# Values estimated by a neural network for known or invented materials

## Zr6CoAl2 (P-62m), neutral Al vacancy, Al-rich
ML-r²SCAN results
formation energy E_f: 2.95 eV

## Y9Cu3Te2O21 (Pm), neutral point defect V_O, O-rich
ML-r²SCAN+rVV10 results
formation energy E_f: 2.37 eV